Estimates for ideal, clean interfaces

Within ML-predicted r2SCAN+rVV10, hexagonal Co(0001)/YPtSb(100) (remark: this method failed a lab check: work of separation) is found to have a work of separation of 2.02 J/m².

Within ML-predicted r2SCAN+rVV10, YB4(100)/NaYS2(0001) (remark: this method failed a lab check: work of separation) is found to have a work of separation of 1.23 J/m².